Values estimated by a neural network (not calculations)

Calculations on amorphous Ge85Mg15 oxynitride with 18% N with ML-r2SCAN (remark: a learned potential made the glass) yield a formation energy of -1.89 eV/atom.
With ML-r²SCAN+D3, we obtain for amorphous arsenic-antimony (78 at.% As and 22 at.% Sb) (remark: a learned potential made the glass) a formation energy of 0.02 eV/atom.